Estimates for ideal, clean interfaces

Crystal & Functional & Remark & Result \\
\hline
rhombohedral Ga$_2$O$_3$(10$\bar{1}$1)/TlInSe$_2$(211) interface & ML-predicted r2SCAN+rVV10 & - & work of separation (WoS) 0.87 J/m² \\
ZrB$_2$(0001)/YSF(0001) interface & ML-predicted r2SCAN+rVV10 & this method failed a lab check: work of separation & work of separation (WoS) 1.43 J/m² \\
Fm-3m Cu(111) on Fm-3m KBr(110) & ML-predicted r2SCAN+rVV10 & this method failed a lab check: work of separation & work of separation (WoS) 0.42 J/m² \\
Ni$_3$Se$_2$(10$\bar{1}$1)/ZnIn$_2$Se$_4$(001) interface & ML-predicted r2SCAN+rVV10 & this method failed a lab check: work of separation & work of separation (WoS) 0.92 J/m² \\
CdTe(110)/rhombohedral LaAlO$_3$(11$\bar{2}$0) interface & ML-predicted r2SCAN+rVV10 & - & work of separation (WoS) 0.47 J/m² \\
Ti$_5$Te$_4$(100)/In(001) interface & ML-predicted r2SCAN+rVV10 & - & work of separation (WoS) 0.76 J/m² \\
ScS(100)/Ag$_2$F(10$\bar{1}$0) interface & ML-predicted r2SCAN+rVV10 & - & work of separation (WoS) 1.95 J/m² \\
Nb$_3$Au(100)/Na$_3$AgO$_2$(001) interface & ML-predicted r2SCAN+rVV10 & this method failed a lab check: work of separation & work of separation (WoS) 1.93 J/m² \\
HoN(100)/NaF(100) interface & ML-predicted r2SCAN+rVV10 & - & work of separation (WoS) 0.55 J/m² \\
YOF(0001) (rhombohedral oxyfluoride structure)–Pd(111) interface & ML-predicted r2SCAN+rVV10 & this method failed a lab check: a work of adhesion's change between two substrates & interfacial cleavage energy 0.62 J/m² \\
MgAl$_2$O$_4$(110)/LaScO$_3$(100) interface & ML-predicted r2SCAN+rVV10 & - & work of separation (WoS) 2.83 J/m² \\
ZrTe$_2$(0001)/FeNi(001) interface & ML-predicted r2SCAN+rVV10 & - & work of separation (WoS) 1.08 J/m² \\
ScRh$_3$(100)/Cu$_2$HgSiTe$_4$(001) interface & ML-predicted r2SCAN+rVV10 & this method failed a lab check: work of separation & work of separation (WoS) 2.32 J/m² \\
P-3m1 SiTe2(0001) on C2/c SrGeO3(10-1) & ML-predicted r2SCAN+rVV10 & this method failed a lab check: work of separation & work of separation (WoS) 0.24 J/m² \\
RuO$_2$(100)/LaRh(010) interface & ML-predicted r2SCAN+rVV10 & - & work of separation (WoS) 2.64 J/m² \\
I4/m XeIF7(001) on I41/amd TiO2(112) & ML-predicted r2SCAN+rVV10 & - & work of separation (WoS) 0.23 J/m² \\
P-3m1 Ni2In3(10-10) on I4/m Ti5Se4(100) & ML-predicted r2SCAN+rVV10 & - & work of separation (WoS) 1 J/m² \\
Lu(0001)/ilmenite-type CaSnO$_3$(01$\bar{1}$2) interface & ML-predicted r2SCAN+rVV10 & this method failed a lab check: work of separation & work of separation (WoS) 3.71 J/m² \\
Pm-3m ThRh3(111) on Fm-3m LaS(100) & ML-predicted r2SCAN+rVV10 & - & work of separation (WoS) 2.18 J/m² \\
Fe$_3$Si(100)/Sm$_2$O$_2$Se(01$\bar{1}$1) interface & ML-predicted r2SCAN+rVV10 & this method failed a lab check: work of separation & work of separation (WoS) 2.01 J/m² \\
W$_5$Si$_3$(101)/SnNb$_2$O$_6$(100) interface & ML-predicted r2SCAN+rVV10 & this method failed a lab check: work of separation & work of separation (WoS) 2.02 J/m² \\
RuO$_2$(100)/MnGa(001) interface & ML-predicted r2SCAN+rVV10 & - & work of separation (WoS) 4.14 J/m² \\
Pd(001) on Mo-ended Mo3Si(001) (A15 structure) & ML-predicted r2SCAN+rVV10 & this method has passed no lab check, and failed one on pairs that react & interfacial cleavage energy 4.42 J/m² \\
Fd-3m ZrMo2(110) on Pm-3m YbIn(100) & ML-predicted r2SCAN+rVV10 & - & work of separation (WoS) 3.08 J/m² \\
Co$_2$Si(001)/Ta$_2$Si(101) interface & ML-predicted r2SCAN+rVV10 & - & work of separation (WoS) 4.6 J/m² \\
Ge(100)/AlAs(100) interface & ML-predicted r2SCAN+rVV10 & - & work of separation (WoS) 1.57 J/m² \\
Cmcm ScGe(010) on I41/amd TiO2(101) & ML-predicted r2SCAN+rVV10 & this method failed a lab check: work of separation & work of separation (WoS) 1.35 J/m² \\
Im-3m W(110) on P2/c ScTaO4(110) & ML-predicted r2SCAN+rVV10 & this method failed a lab check: work of separation & work of separation (WoS) 1.41 J/m² \\
cubic TaN(100)/RuTe$_2$(100) interface & ML-predicted r2SCAN+rVV10 & this method failed a lab check: work of separation & work of separation (WoS) 1.97 J/m² \\
HfN(100)/TiIr$_3$(110) interface & ML-predicted r2SCAN+rVV10 & - & work of separation (WoS) 3.71 J/m² \\
Ta$_4$AlC$_3$(0001)/ZnAl$_2$Se$_4$(001) interface & ML-predicted r2SCAN+rVV10 & this method failed a lab check: work of separation & work of separation (WoS) 2.08 J/m² \\
P21/m ZrTe3(10-1) on Pm-3m PrHg(110) & ML-predicted r2SCAN+rVV10 & - & work of separation (WoS) 1.71 J/m² \\